Machine-learning estimates, not calculations

GaP, -2 state of vacancy-assisted Si on Ga sites (with V_Ga), zinc-blende by ML-predicted r2SCAN => migration enthalpy 2.53 eV
HfO2 [P21/c], P migration by the vacancy mechanism, monoclinic, on O's site, paired with a vacancy of O, charge +1 by ML-r2SCAN => energy barrier for diffusion (excluding formation) 2.59 eV
zinc-blende ZnTe, Pd in interstitial configuration, q = 0 by ML-r2SCAN => migration barrier 0.42 eV
YF3 [Pnma], interstitially diffusing Cu in charge state +2, orthorhombic by estimated HSE06 => hopping barrier for long-range diffusion 1.56 eV
zinc-blende CdTe, +1 state of mobile interstitial N by estimated r2SCAN => kinetic barrier to long-range diffusion 0.83 eV
ZnSe, Co on interstitial sites with charge +2, zinc-blende by estimated r2SCAN => hopping barrier for long-range diffusion 0.43 eV
BeO [P63mc], Ti atom at an interstitial site in the +4 charge state, wurtzite by ML-r2SCAN => diffusion barrier 2.3 eV
AlN, interstitial Hf atom [+4], wurtzite by estimated r2SCAN => hopping barrier for long-range diffusion 1.9 eV
ZrO2, Sr_Zr-V_Zr pair [-6], tetragonal by ML-estimated HSE06 => migration enthalpy 3.03 eV
InP, Ru(i) in the +2 charge state, zinc-blende by ML-r2SCAN => energy barrier for diffusion (excluding formation) 1.33 eV
Ga2O3 [C2/m], +1 state of Al_i, β-phase by surrogate r2SCAN => kinetic barrier to long-range diffusion 1.38 eV
Al2O3 [R-3c], migration of interstitial Sc, corundum, charge +3 by surrogate r2SCAN => migration enthalpy 3.62 eV
BN [P63/mmc], vacancy-mediated Se_N (V_N partner) in charge state -2, hexagonal by ML-estimated HSE06 => migration barrier 4.57 eV
zinc-blende BAs, interstitially diffusing Cu with charge 0 by estimated r2SCAN => energy barrier for diffusion (excluding formation) 0.95 eV
SiC [P63mc], 0 state of mobile interstitial Co, 4H by estimated r2SCAN => long-range migration barrier 1.22 eV
Y3Al5O12 [Ia-3d], interstitial Cu atom with charge 0, garnet by ML-predicted r2SCAN => long-range migration barrier 0.31 eV
ZnS, Hf_Zn + V_Zn complex [0], zinc-blende by ML-predicted HSE06 => hopping barrier for long-range diffusion 1.63 eV
wurtzite GaN, W interstitial, q = +4 by ML-r2SCAN => migration barrier 1.48 eV
TiO2, F_O–V_O pair, q = +1, rutile by ML-estimated r2SCAN => hopping barrier for long-range diffusion 1.8 eV
crystalline InGaZnO4, with Ga and Zn ordered in rows, interstitially diffusing Nb [+5] by ML-predicted r2SCAN => energy barrier for diffusion (excluding formation) 1.69 eV
Ge [Fd-3m], +4 state of interstitially diffusing Hf, diamond-cubic by surrogate r2SCAN => migration enthalpy 1.49 eV
tetragonal SrTiO3, Al on interstitial sites, q = +1 by surrogate r2SCAN => migration barrier 1.24 eV
α-quartz SiO2, interstitially diffusing C in the -2 charge state by ML-r2SCAN => energy barrier for diffusion (excluding formation) 1.98 eV
Au, diffusion of gold-site vanadium via gold vacancies by estimated r2SCAN meta-GGA => migration barrier 0.44 eV
LaAlO3 [R-3c], +2 state of Be(i), rhombohedral by surrogate r2SCAN => hopping barrier for long-range diffusion 1.34 eV
CaF2 [Fm-3m], Pt_int(+2), fluorite-type by surrogate r2SCAN => kinetic barrier to long-range diffusion 2 eV
AlAs, interstitial La atoms carrying total charge +1, zinc-blende by ML-estimated r2SCAN => migration barrier 1.45 eV
In2O3, B atom at an interstitial site with charge +1, bixbyite by ML-predicted r2SCAN => energy barrier for diffusion (excluding formation) 1.58 eV
ZrSiO4 [I41/amd], Pt migration by the interstitial mechanism, zircon-type, charge +2 by surrogate r2SCAN => migration barrier 1.06 eV
TaN [P-6m2], Se hopping via vacancies, WC-type, on N's site, paired with a vacancy of N by ML-r2SCAN => long-range migration barrier 5.13 eV
zinc-blende GaAs, mobile interstitial I in charge state -1 by surrogate r2SCAN => activation energy for migration 0.96 eV
SnO [P4/nmm], migration of interstitial tantalum, tetragonal, charge +3 by estimated r2SCAN => migration barrier 1.16 eV